None of the values below was calculated or measured; each is a machine-learned estimate of what the named method would yield. Some random noise has been added.

Result for Cu(111) deposited over Zr at 10.3 atoms per nm² on anti-CdI2-structured Ta2C(01-12) (remark: this method has passed no lab check, and failed one on pairs that react), ML-estimated r2SCAN+rVV10 level, relaxed film-substrate work of separation: 3.66 J/m².
With ML-estimated HSE06 hybrid DFT, the binding energy (positive if they attract) (between neutral defects) for a nearest-neighbor B_Ga–Mo_Ga pair in GaSb is about 0.2 eV.
Evaluating the association energy (energy released on pairing, with all species neutral) for Bi on the Se sublattice and substitutional P on the Mo site on neighbouring sites in ML MoSe2 with ML-estimated HSE06 hybrid DFT gives about 1.1 eV.
Entry for a layer of Ca(111) on a substrate of C-terminated tungsten carbide-structured WC(0001) with a sheet density of 9.5e14 S atoms per cm² sandwiched between them (remark: this method has passed no lab check, and failed one on pairs that react): ML-estimated r2SCAN+rVV10 relaxed film-substrate work of separation = 0.6 J/m².
The ML-estimated HSE06 hybrid DFT number for the binding energy for neutral pair from neutral constituents (positive = bound) of a pair made of interstitial vanadium and substitutional Ba on the Ga site in IGZO (P2/m, modeled as an ordered alloy) is 3.9 eV.
The value we adopt for the ML-estimated r2SCAN meta-GGA work of separation after relaxation of Ta(110) on scheelite-structured LiYF4(101) with an amount of H equivalent to 1/2 ML trapped beneath the film (remark: not checked against measurements) is about 0.5 J/m².
For the Zr5Si3/Si(111) heterointerface hosting the N-on-Si substitution (remark: an idealized interface), ML-estimated r2SCAN meta-GGA gives the best-site segregation energy (interface minus semiconductor interior) as -3.5 eV.
For Sb on a host lattice site at the interface that SiGe(110) forms with V3Si (remark: an idealized interface), we find the ML-estimated r2SCAN meta-GGA dopant segregation energy to be about -1.1 eV.
Within the ML-estimated HSE06 hybrid DFT approximation, the binding energy (positive if they attract) (between neutral defects) for a defect pair of an interstitial silver atom and substitutional carbon on the nitrogen site in β-Si3N4 takes the value 4.0 eV.
If you need the bulk-to-interface segregation energy for substitutional N where Mg meets Si(111) (remark: an idealized interface), ML-estimated r2SCAN meta-GGA gives about -2.3 eV.
Property: binding energy (positive if they attract) (between neutral defects); system: a pair made of a H atom occupying a Si lattice site and a Nb atom occupying a Si lattice site (HSi–NbSi) in zinc-blende GeSi (No. 216, compositionally ordered alloy); ML-estimated HSE06 hybrid DFT value: 2.24 eV.
For reference, the ML-estimated HSE06 hybrid DFT E$_{bind}$ (neutral pair from neutral constituents, energy cost of separating the pair) for a vacancy of O next to Sb on Zr's site in monoclinic ZrO2 (P21/c) is 1.4 eV.
The relaxed work of separation for the Ga(010)-on-rock salt-structured ZrC(001) interface carrying 8.0 atoms of P per square nanometre (remark: not checked against measurements), according to ML-estimated r2SCAN meta-GGA, is 0.42 J/m².
We report the ML-estimated HSE06 hybrid DFT complex binding energy (neutral pair from neutral constituents, isolated defects minus complex) for a defect pair of a Na interstitial and a Fe interstitial in diamond cubic Si as 1.0 eV.
For an interface between Li (bcc) and SiGe(001) containing a single Li interstitial (remark: an idealized interface), the ML-estimated r2SCAN meta-GGA segregation energy (energy change on moving the dopant from inside the semiconductor to its most stable interface site) is 0.15 eV.
